Values estimated by a neural network for materials that may not exist (not first-principles results)

[ML-r²SCAN] Fe2 Si3 (P4/mmm), neutral Si vacancy (V_Si): change in net magnetic moment per vacancy = 0.00 μ_B
[ML-r²SCAN] C1 Sr1 Ti1 (Pmmn), neutral C vacancy (V_C): change in net magnetic moment per vacancy = 0.00 μ_B
[ML-r²SCAN] NiPd2AlGa2 (Pnma), neutral Ni vacancy: change in net magnetic moment per vacancy = 0.00 μ_B
[ML-r2SCAN+rVV10] Be2 Cs2 Pr2 Se8 Te1 (P-4), neutral Se vacancy (V_Se) (remark: 4f moments left out): change in net magnetic moment per vacancy = 0.00 μ_B
[ML-r²SCAN] Ge2 O6 Zr1 (P-31m), neutral O vacancy (V_O): change in net magnetic moment per vacancy = 0.00 μ_B
[ML-r²SCAN] Ge1 Ti1 (Pnma), neutral Ti vacancy (V_Ti): change in net magnetic moment per vacancy = 0.01 μ_B
[ML-r²SCAN] Hf12V4N15 (P4/mmm), neutral N vacancy: change in net magnetic moment per vacancy = 0.01 μ_B
[ML-r2SCAN+rVV10] Ag4 Cd3 Na3 Se7 Tl1 (P2/m), neutral Ag vacancy (V_Ag): change in net magnetic moment per vacancy = 0.00 μ_B